# A fitted model's guesses (not first-principles results)

Crystal; Space group; Case; Functional; Result
ErAl3Ni2Ir10Os10; R3m; -; ML-DFT (r2SCAN); plasma frequency 3.12 eV
solid solution of technetium in silver at a temperature of 500 K; -; -; ML-DFT (r2SCAN); free energy of segregation to grain boundaries -0.04 eV
Th2Fe6Sn6Pd9Au3; P-3m1; -; ML-DFT (r2SCAN); bulk modulus 132 GPa
NbCoB2 (niobium cobalt boride); Pnma; (010) slab; ML-DFT (r2SCAN); surface energy 3.28 J/m2